Values estimated by a neural network for materials that may not exist.

Compound  Symmetry  Case  Theory  Remark  Result
monoclinic Rb8Ca6U3Ni2O21  P2_1/c, No. 14  -  ML-r2SCAN  -  static permittivity 12
Zn2Sc2O5  P4/mmm  -  ML-r2SCAN  -  bulk modulus 157 GPa
orthorhombic Si10Ge2As7  Amm2, No. 38  v_As center  ML-r²SCAN+rVV10 with HSE06 band edges  further charges may be stable  transition level above valence band (+1/0) 0.1 eV
orthorhombic NbSbO4  Pna2_1, No. 33  Ti_Nb center, in the growth environment that most promotes this defect  ML-r²SCAN with HSE06 band edges  further charges may be stable  formation energy with Fermi level in mid gap -0.2 eV